compound; symmetry; functional; remark; result
Fm-3m Co(111) on Im-3 IrSb3(110); -; ML-r2SCAN+rVV10; this method failed a lab check; work of separation (WoS) 2.5 J/m²
Mg2HF3; Amm2; ML-HSE; -; estimated VBM–CBM gap 7.1 eV